Crystal; Space group; Case; Theory; Work function Φ [eV]
Ga2Hf3Sb; Cmcm; (010) surface plane; ML-DFT-r2SCAN; 4.33
NiRh2; P63/mmc; (0001) surface; ML-DFT-PBEsol; 5.16
SnRu4Sc3; Im-3m; (110) surface plane; ML-r2SCAN+rVV10; 4.27
IrPt2O6; Pnnm; (120) surface plane; ML-DFT-r2SCAN; 6.42